formula  symmetry  method  13 component of the elastic stiffness tensor in Voigt notation [GPa]
Ca3Ti3Ge2N  P-62m  ML-r2SCAN  46
Au₂NiSc₃  No. 123  ML-r2SCAN  96
Ti3WZn2  P4/mmm  ML-r2SCAN  108
CaRu6Sn2  P4/mmm  ML-r2SCAN  93
Zn₂Au₃Sr  No. 191  ML-r2SCAN  72
SrRh3Au2  P6/mmm  ML-r2SCAN  97
Zr₆GeO₂  No. 162  ML-r2SCAN  107
VAg₃Te₂S₂  No. 35  ML-r²SCAN+rVV10 and r²SCAN  17
Pd₂Sr₂GeAs  No. 156  ML-r2SCAN  33
Hf₃ZrPb₄O₁₂  No. 107  ML-r2SCAN  78
AlZn₂Sc₂  No. 127  ML-r2SCAN  70
ZrV₄Sc₃N₈  No. 166  ML-r2SCAN  127